Wherever a method is named below, the value is a machine-learned estimate of what it would give, not a calculation or measurement. Some random noise has been added.

The ML-r2SCAN meta-GGA relaxed interfacial work of separation for an overlayer of NiAl (110) on MoC (10-10) with a sheet density of 5.4e14 nitrogen atoms per cm² at the buried interface (remark: not checked against measurements) is 2.3 J/m².
Our ML-r2SCAN meta-GGA estimate of the relaxed work of separation (cost per unit area of detaching the film, with the impurity on the more favourable face) for the Pd (111)-on-IrO₂ (110) interface carrying chlorine at a dose of 7.5e14 cm^-2 (remark: not checked against measurements) is about 0.8 J/m².
Going by ML-r2SCAN+rVV10, the relaxed work of adhesion for a film of Pb (111) on La₂SiO₅ (100) with 5.7 atoms of oxygen per square nanometre at the interface (remark: this method failed a lab check: a work of adhesion's change between two substrates) should be about 0.95 J/m².
What does ML-r2SCAN+rVV10 give for the interfacial work of separation (both surfaces relaxed, impurity retained by the one that binds it more strongly) of Ti (0001) in contact with YF₃ (001) across an interface containing oxygen at a coverage of 0.58 ML (remark: this method failed a lab check: a work of adhesion's change between two substrates)? about 1.51 J/m².
Question: For a film of Zn (0001) on W-terminated WC (0001) with zirconium at a dose of 7.8e14 cm^-2 at the interface (remark: not checked against measurements), what is the film-substrate work of separation (including relaxation, with the impurity remaining on the surface where it is more stable) in ML-r2SCAN meta-GGA? Answer: 2.6 J/m².
What does ML-r2SCAN meta-GGA give for the interfacial work of separation (both surfaces relaxed, impurity retained by the one that binds it more strongly) of Ag (111) on TiN (110) with aluminum at 2/3 monolayer coverage between them (remark: not checked against measurements)? about 1.95 J/m².
Result for the Pd (111)/PdCoO₂ (01-12) interface with a sheet density of 1.3e15 carbon atoms per cm² (remark: not checked against measurements), ML-r2SCAN meta-GGA level, relaxed work of separation: about 1.5 J/m².
ML-r2SCAN+rVV10 relaxed interfacial work of separation for 4H-structured SiC (11-20) coated with In (101), with 12.1 atoms/nm² of aluminum at the boundary (remark: this method failed its lab check): about 1.3 J/m².
If ML-r2SCAN meta-GGA is used for the In (101)/TiSi (001) stack with a sheet density of 8.5e14 chlorine atoms per cm² between the layers (remark: not checked against measurements), the resulting relaxed separation work is about 0.53 J/m².
Here the relaxed work of separation (cost per unit area of detaching the film, with the impurity on the more favourable face) for the interface between Al₃Sc (111) and Zr-terminated ZrB₂ (0001) containing 0.44 ML of boron (remark: this method has passed no lab check, and failed one on pairs that react) is given by ML-r2SCAN+rVV10 as about 3.6 J/m².
Using ML-r2SCAN+rVV10, we find that the relaxed separation work (lower of the values for leaving the impurity on the film or on the substrate) for CuPd (110) on La₂SiO₅ (-101) with an amount of chlorine equivalent to 3/4 ML trapped beneath the film (remark: this method failed a lab check: a work of adhesion's change between two substrates) is 1.04 J/m².
For a layer of Re (0001) on a substrate of rutile-structured TiO₂ (101) with aluminum at a dose of 9.0e14 cm^-2 sandwiched between them (remark: not checked against measurements), the ML-r2SCAN meta-GGA interfacial work of separation is 1.78 J/m².
Note that the ML-r2SCAN+rVV10 work of separation for TiN (001) on TiSi-terminated Ti₅Si₃ (0001) with boron at 1/3 monolayer coverage trapped beneath the film (remark: this method has passed no lab check, and failed one on pairs that react) is 2.6 J/m².
The separation energy per unit area (after relaxation, impurity kept on the side that minimizes the energy) that ML-r2SCAN meta-GGA assigns to the Co (0001)/Al-terminated Ti₂AlC (0001) interface after the addition of manganese impurities at 5.5e14 cm⁻² (remark: not checked against measurements) is about 5.0 J/m².
Within the ML-r2SCAN+rVV10 approximation, the relaxed separation work (lower of the values for leaving the impurity on the film or on the substrate) for LiNbO₃ (11-20) covered first with an amount of carbon equivalent to 0.58 ML and then with Sn (100) (remark: this method failed a lab check: a work of adhesion's change between two substrates) takes the value 0.30 J/m².
